# Learned estimates of DFT results for possibly hypothetical materials (not calculations)

We ran ML-r2SCAN+rVV10 with HSE06 band edges on BeO(10-10) on a ScAl$_{3}$N$_{4}$(010) [wurtzite (11-20)] substrate and found that its band offset VBM(film) − VBM(substrate) is -2.0 eV.
When the Rh(111)–NiGe(210) interface is calculated with ML-r2SCAN+rVV10 (remark: this method failed a lab check), the reversible work per unit area to separate the interface into two free surfaces is 3.4 J m-2.
When Ta$_{3}$Zn on an a-HfO$_{2}$ substrate, interfacial oxygen 4.5 nm⁻² is calculated with ML-r²SCAN (remark: a learned potential made the glass; this method failed a lab check), the effective work function (EWF) is 4.0 eV.
When NaZnAlF$_{6}$ (space group Cm, #8) is calculated with ML-r²SCAN, the estimated VBM–CBM gap is 6.0 eV.
We ran ML-HSE on amorphous Al77Y18As5 oxide (remark: a learned potential made the glass) and found that its estimated band gap including tail states is 5.1 eV.
We ran ML-r2SCAN with HSE06's shift on a-GeTeSe (atomic ratio Ge:Te:Se = 38:55:7) (remark: a learned potential made the glass; this method failed a lab check) and found that its estimated optical band gap E$_{g}$ from the Tauc plot is 0.5 eV.
When F$_{5}$H$_{5}$BrO$_{4}$S (space group P2$_{1}$2$_{1}$2$_{1}$, #19) is calculated with ML-r2SCAN+rVV10, the valence-band hole effective mass is 18 m_0.
When an In vacancy in LaInTe$_{2}$ (space group R3m, #160) (growth conditions most conducive to defect formation) is calculated with ML-r2SCAN+rVV10 with HSE06 band edges (remark: further charges may be stable), the formation energy with the Fermi level at midgap is -0.2 eV.
When a-Al–Hf–Ta–O (14.4 at.% Al, 10.6 at.% Hf, 9.2 at.% Ta and 65.8 at.% O) is calculated with ML-r2SCAN with HSE06's shift (remark: a learned potential made the glass; this method failed a lab check), the estimated optical band gap E$_{g}$ from the Tauc plot is 5.0 eV.
When Hf and Ni on each other's sites in Hf$_{2}$Ni$_{12}$Sb$_{7}$ (space group P-6, #174) (charge: 0) is calculated with ML-r²SCAN, the ΔE for site exchange of a nearby atom pair is 1.4 eV.
We ran ML-r2SCAN with HSE06 band edges on the GaAs(110)–Mg$_{3}$La interface (remark: this method failed a lab check) and found that its Schottky barrier Φ$_{n}$ is 0.5 eV.
When amorphous Ge24S55Te21 is calculated with ML-r²SCAN (remark: a learned potential made the glass), the low-frequency dielectric constant is 9.
We ran ML-r2SCAN+rVV10 on a-AlGeTe (atomic ratio Al:Ge:Te = 60:16:24) (remark: a learned potential made the glass) and found that its density (d) is 4.2 g/cm^3.
We ran ML-r²SCAN on amorphous Ta55Si28Ti17 oxide (remark: a learned potential made the glass) and found that its formation energy per atom (ΔE$_{f}$) is -2.9 eV/atom.
When Ca$_{2}$PdPt (space group Fm-3m, #225) is calculated with ML-r²SCAN, the bare plasma frequency ω$_{pl}$ is 3.3 eV.
When Hf2Cu on GaAs(001) is calculated with ML-r²SCAN, the areal energy density of the interface is -0.1 J m-2.